Estimated by a model fitted to DFT

According to estimated r²SCAN+rVV10, a Pt(110) (Fm-3m)/PtSn2(111) (Fm-3m) junction has a work per unit area to separate the interface into two free surfaces of 3.3 J/m². At the estimated r²SCAN+rVV10 level, a Na(110) (Im-3m)/NbB2(0001) (P6/mmm) junction shows a work per unit area to separate the interface into two free surfaces of 1.83 J/m².